Estimated by a model fitted to DFT

When Ba2In2O5 (100) on top of PbZrO3 (001) is calculated with ML-r2SCAN+rVV10, the work per unit area to separate the interface into two free surfaces is 2.1 J/m².
We ran ML-r2SCAN+rVV10 on Ir (100) on top of Y5Si3 (10-10) and found that its work per unit area to separate the interface into two free surfaces is 5.5 J/m².
When P-62m Pd2Si(10-10) on P63/mmc NbSe2(0001) is calculated with ML-r2SCAN+rVV10, the work per unit area to separate the interface into two free surfaces is 1.2 J/m².
We ran ML-r2SCAN+rVV10 on Bi2Ir2O7 (100) on top of HfW2 (100) and found that its work per unit area to separate the interface into two free surfaces is 5.2 J/m².
When PbTe (100) on top of FeF2 (001) is calculated with ML-r2SCAN+rVV10, the work per unit area to separate the interface into two free surfaces is 1 J/m².
We ran ML-r2SCAN+rVV10 on Ti3AlC (100) on top of Nb3Au (100) and found that its work per unit area to separate the interface into two free surfaces is 3.9 J/m².
We ran ML-r2SCAN+rVV10 on Pm-3m LaZn(100) on Cmc21 Mg2PN3(100) (remark: this method failed a lab check: work of separation) and found that its work per unit area to separate the interface into two free surfaces is 1.7 J/m².
When Mo2GaC (10-12) on top of W2C (101) is calculated with ML-r2SCAN+rVV10, the work per unit area to separate the interface into two free surfaces is 4.8 J/m².
We ran ML-r2SCAN+rVV10 on NbRu (110) on top of NdS (100) and found that its work per unit area to separate the interface into two free surfaces is 2.1 J/m².
When Bi2GeO5 (100) on top of CaZrO3 (100) is calculated with ML-r2SCAN+rVV10, the work per unit area to separate the interface into two free surfaces is 2 J/m².
We ran ML-r2SCAN+rVV10 on B-ended Ta2B (001) with a Pt3Sn (111) overlayer (remark: this method has passed no lab check, and failed one on pairs that react) and found that its reversible work per unit area to separate the interface into two free surfaces is 3.6 J/m².
We ran ML-r2SCAN+rVV10 on TbZn (100) on top of NdZn (111) and found that its work per unit area to separate the interface into two free surfaces is 2.8 J/m².
We ran ML-r2SCAN+rVV10 on Sb2TeSe2 (0001) on top of SbI3 (0001) and found that its work per unit area to separate the interface into two free surfaces is 0.3 J/m².
We ran ML-r2SCAN+rVV10 on TiRu (100) on top of MoP (10-11) and found that its work per unit area to separate the interface into two free surfaces is 4.7 J/m².
We ran ML-r2SCAN+rVV10 on CaO (110) with a Pt (001) overlayer (remark: this method failed a lab check: a work of adhesion's change between two substrates) and found that its reversible work per unit area to separate the interface into two free surfaces is 2.1 J/m².
When trigonal SiO2 (01-11) on top of NdScO3 (100) is calculated with ML-r2SCAN+rVV10, the work per unit area to separate the interface into two free surfaces is 2.4 J/m².
We ran ML-r2SCAN+rVV10 on P4/mmm MnPt(001) on Pnnm InS(100) (remark: this method failed a lab check: work of separation) and found that its work per unit area to separate the interface into two free surfaces is 2.4 J/m².
When FeB (001) on top of VB2 (10-12) is calculated with ML-r2SCAN+rVV10, the work per unit area to separate the interface into two free surfaces is 3.8 J/m².
We ran ML-r2SCAN+rVV10 on ThCu2P2 (0001) on top of cubic PbTiO3 (110) and found that its work per unit area to separate the interface into two free surfaces is 0.7 J/m².
When LaPd3 (111) on top of Ti3AlN (111) is calculated with ML-r2SCAN+rVV10, the work per unit area to separate the interface into two free surfaces is 3.3 J/m².
When Mg(0001) on Ta-ended Ta2B(001) (CuAl2 structure) is calculated with ML-r2SCAN+rVV10 (remark: this method has passed no lab check, and failed one on pairs that react), the reversible work per unit area to separate the interface into two free surfaces is 2.4 J/m².
We ran ML-r2SCAN+rVV10 on Pnma Sr2Sn(001) on Immm Sr2PdO3(001) and found that its work per unit area to separate the interface into two free surfaces is 0.9 J/m².
When PrB6 (111) on top of VNi3 (112) is calculated with ML-r2SCAN+rVV10, the work per unit area to separate the interface into two free surfaces is 3.2 J/m².
When SrO2 (001) on top of Cs2PbCl6 (110) is calculated with ML-r2SCAN+rVV10, the work per unit area to separate the interface into two free surfaces is 0.2 J/m².